Neural-network predictions for known or invented materials (not calculations)

At the ML-DFT-r2SCAN level, Ca2Ac4Y3Mn6 (I4/m) shows a bulk modulus of 31.1 GPa.
According to ML-DFT-r2SCAN, hexagonal MnNiAl(0001) (P63/mmc, #194) has a work function of 3.72 eV.
At the ML-r2SCAN+D3 level, amorphous Ge34Ga22S23Te21 (remark: a learned potential made the glass) shows a formation energy of -0.21 eV/atom.
According to ML-evGW0, LiRaSb (P63/mmc) has a predicted band gap of 1.67 eV.
According to ML-HSE06 with spin–orbit coupling, the gallium antimonide/In0.25Al0.75As0.375Sb0.625 heterojunction grown on InP(001) (remark: this method failed a lab check) has an electron barrier from the first layer into the second of 0.03 eV.
According to ML-r2SCAN with HSE06 band edges, a Si vacancy defect in tetragonal Be15Cr3SiPtN16 (I41/a, #88) (in the growth regime where the defect forms most readily) (remark: further charges may be stable) has a formation energy with Fermi level in mid gap of 3.53 eV.
At the ML-DFT-r2SCAN level, Tl in Cu at 450 K shows a free energy of segregation to grain boundaries of -0.76 eV.
According to an ML model of a learned potential, glassy As0.34Te0.27Sb0.2Ga0.1Se0.09 has a density of 5.40 g/cm³.
According to ML-DFT-r2SCAN, RbBa2Te3O9 (Pmmm) has a predicted band gap of 0.00 eV.
At the ML-r2SCAN+rVV10 level, the (100) surface of Ag2SiTe2Se (Cmc21) shows an ionization energy of 5.19 eV.
At the ML-DFT-r2SCAN level, a crystalline WNbC2/zirconia gate stack, interfacial oxygen 7 nm⁻² (remark: a learned potential made the glass) shows a unrelaxed work of separation of 2.60 J/m².
At the ML-DFT-r2SCAN level, glassy Se0.4Ge0.34Sb0.26 (remark: a learned potential made the glass) shows a static dielectric constant of 25.6.